Surrogate-model predictions

[ML-HSE06] sinoite (Si2N2O), first-neighbour pair formed by H at an interstitial site and Te at a site normally held by O (remark: shallow levels aren't counted): location of ε(+1/-1) above the valence band edge = 3.81 eV
[surrogate r2SCAN] bulk 2H-WSe2, 0 state of mobile interstitial Zr: migration barrier = 1.68 eV
[ML-estimated HSE06] 4H-SiC, 1NN complex of a single H interstitial with Sc substituting for Si: reaction energy gain for Sc_Si(-1) + H_i(+1) → Sc_Si–H_i(0) = 1.69 eV
[ML-predicted HSE06 hybrid DFT] Si, silicon-vacancy-assisted migration of silicon-site vanadium, doubly negative: migration barrier = 1.77 eV
[estimated HSE06] α-Al2O3, one Co atom in an interstitial position directly beside Sn on the Al sublattice (remark: shallow levels aren't counted): location of ε(0/-1) above the valence band edge = 6.89 eV
[ML-predicted HSE06] wurtzite GaN, Y on Ga's site next to a vacancy of N (remark: shallow levels aren't counted): transition level above valence band (0/-1) = 3.1 eV
[surrogate HSE06] quartz (SiO2) (P3221), complex of gallium in place of one silicon atom and scandium on the silicon site (remark: shallow levels aren't counted): ε(+1/0) − E_V = 0.53 eV
[surrogate HSE06] rock-salt MgO, Cl on interstitial sites with charge +3: hopping barrier for long-range diffusion = 1.69 eV
[ML-predicted HSE06] zinc-blende InP (F-43m), zinc substituting for indium beside sodium replacing an indium atom: binding energy (positive if they attract) (Fermi level at the conduction band's bottom) = -0.55 eV
[estimated HSE06] InGaZnO4 (P2/m), Sr_Zn substitutional defect paired with Sb at a site normally held by Ga at nearest-neighbour distance, an ordered alloy: binding energy of the complex formed via Sb_Ga(+2) + Sr_Zn(0) → Sb_Ga–Sr_Zn(+2) = 0.05 eV
[ML-estimated HSE06] monoclinic ZrO2, complex of a Ca atom occupying a Zr site and a Ni atom at an interstitial site (remark: shallow levels aren't counted): ε(0/-1) above the valence band maximum = 2.67 eV
[ML-predicted HSE06] diamond, O atom occupying a C site beside a Lu atom occupying a C site (remark: shallow levels aren't counted): thermodynamic 0/-1 level above the valence band = 3 eV
[surrogate r2SCAN] Ti, vacancy-assisted Bi on Ti sites (with V_Ti), hcp: rate-limiting migration barrier = 0.75 eV
[surrogate HSE06] polar orthorhombic HfO2 (Pca21), N_O-Mn_i complex: charge-conserving binding energy for N_O(-1) + Mn_i(+1) → N_O–Mn_i(0) = 0.81 eV
[ML-estimated HSE06] HfZrO4 (Pc), Ge substituting for Zr paired with Re at a Hf site, an ordered alloy: binding energy (Fermi level at the host's own trapped hole's level) = 0.1 eV
[ML-estimated r2SCAN] BAs (F-43m), Ni migration by the vacancy mechanism, zinc-blende, on B's site, paired with a vacancy of B, charge 0: activation energy for migration = 3.39 eV
[ML-r2SCAN] fluorite-type NiSi2, Ca on the Ni site paired with a Ni vacancy: migration barrier = 3.29 eV
[ML-predicted HSE06] bixbyite Y2O3, complex of an interstitial Ni atom and one Se atom in place of a host O atom at nearest-neighbour separation: defect-pair binding energy for Se_O(0) + Ni_i(-2) → Se_O–Ni_i(-2) = 0.67 eV
[ML-estimated HSE06] Ga2O3 (C2/m), P migration by the interstitial mechanism, β-phase, charge +1: migration barrier = 0.85 eV
[surrogate HSE06] ZrSiO4 (I41/amd), Zn replacing a Si atom next to a vacant O site: stabilization energy of the pair in Zn_Si(-2) + v_O(+2) → Zn_Si–v_O(0) = 2.84 eV
[ML-HSE06] bulk 2H-WS2, Mn interstitial directly beside substitutional Re on the W site (remark: shallow levels aren't counted): energy of the +1/0 transition above the valence band top = 1.08 eV
[ML-estimated r2SCAN] ZnO (P63mc), I(O) diffusing via V(O) with charge +1, wurtzite: long-range migration barrier = 2.77 eV
[estimated HSE06] β-Si3N4, 1NN complex of the Si vacancy with S at a site normally held by N: binding energy at E_F = the valence band's top = 3.64 eV
[surrogate HSE06] α-quartz GeO2, nearest-neighbor pair of antimony at a germanium site and aluminum substituting for germanium: binding energy (positive if they attract) (Al_Ge(-1) + Sb_Ge(0) → Al_Ge–Sb_Ge(-1)) = 0.1 eV